Wherever a method is named below, the value is a machine-learned estimate of what it would give, not a calculation or measurement. Some random noise has been added.

The surrogate r²SCAN value of the energy of segregation (dopant at the optimal interface site minus dopant in the semiconductor) for an extra Ti atom between lattice sites at the Si (001) face beneath a layer of a-Zn$_{0.7}$Zr$_{0.3}$O$_{1.3}$ (remark: an idealized interface; a learned potential made the glass) is -1.5 eV.
Property: work of separation after relaxation; system: a film of Mo (110) on TaN-terminated Ta$_2$N (11$\bar{2}$1) with B impurities at 1.1e15 cm⁻² at the interface (remark: not checked against measurements); surrogate r²SCAN value: 4.5 J m-2.
For reference, the surrogate HSE E_bind (> 0 is attractive) for neutral defects for the Moᵢ–Hf_Ga center in beta-gallium oxide is -0.4 eV.
The surrogate HSE value of the incremental binding energy (separate cluster and interstitial minus the combined complex, all neutral) for the dopant-decorated vacancy CV in Si with Pt at an interstitial site attached is about 5.1 eV.
The interstitial detachment energy (cost of moving the added interstitial far from the cluster, all species neutral) that surrogate HSE assigns to the Pt interstitial added to the N4V cluster in α-germanium is 0.77 eV.
If you need the binding energy (positive if they attract) (between neutral defects) for the P_Si–S_N pair in beta-Si3N4, surrogate HSE gives 1.9 eV.
Entry for the In (101)/VSi-terminated V$_3$Si (001) junction incorporating H at a coverage of 0.83 ML (remark: this method has passed no lab check, and failed one on pairs that react): surrogate r2SCAN+rVV10 work of separation (relaxed separated slabs minus the joined interface, per unit area, with the impurity on its preferred side) = about 1.2 J m-2.
For Ba on Ge's site next to Pd on Ge's site in diamond-cubic Ge (Fd-3m), surrogate HSE gives the binding energy of the complex (energy cost of separating the pair) for neutral defects as 1.9 eV.
For the pair binding energy for neutral defects (positive if bound) of interstitial Co next to interstitial Hf in diamond-cubic Ge (Fd-3m), surrogate HSE yields 1.40 eV.
We consider a substitutional As atom at the boundary between Si (001) and a film of a-Hf$_{0.6}$Mg$_{0.4}$O$_{1.6}$ (remark: an idealized interface; a learned potential made the glass), for which the surrogate r²SCAN interface segregation energy (lowest-energy interface site minus semiconductor bulk site) is about -0.4 eV.
Next is interstitial Mo next to interstitial Nb in ceria (CeO2) (Fm-3m), where surrogate HSE puts the E_b (neutral defects, energy released on pairing) at 0.8 eV.
The surrogate HSE functional places the pair binding energy for neutral pair from neutral constituents (positive if bound) for Mn in an interstitial position next to Hf in an interstitial position in elemental silicon-I at 1.55 eV.
According to surrogate HSE, the cluster binding energy (isolated neutral vacancy and dopants minus the neutral cluster) for a monovacancy with two N and two Sn substituted in its first shell in Si-I equals 6.3 eV.
The surrogate r²SCAN functional places the bulk-to-interface segregation energy for one Be atom in place of a host Si atom where LaGe meets Si (111) (remark: an idealized interface) at about -1.8 eV.
Going by surrogate r²SCAN, the minimum segregation energy (interface minus semiconductor interior, at the most favourable site) for an extra Ni atom between lattice sites at the interface that Si (001) forms with Y$_2$C (relaxed from COD 1531888) (remark: an idealized interface) should be -2.3 eV.
With surrogate r²SCAN, the interfacial segregation energy (energy at the preferred interface site, taking the semiconductor interior as zero) for a single S atom replacing Si in the interfacial region of Rh$_2$Si (Co2Si type)/Si (110) (remark: an idealized interface) is about -1.88 eV.
When a single Ti interstitial at the junction of YSn$_3$ and SiGe (001) (remark: an idealized interface) is treated with surrogate r²SCAN, the segregation energy (minimum dopant energy over interface sites minus its energy within the semiconductor) is about -1.2 eV.
Note on Mo (110)/Ru-terminated RuSi (111) with 1/2 ML of Cr between film and substrate (remark: not checked against measurements): relaxed film-substrate work of separation with surrogate r²SCAN is 4.3 J m-2.
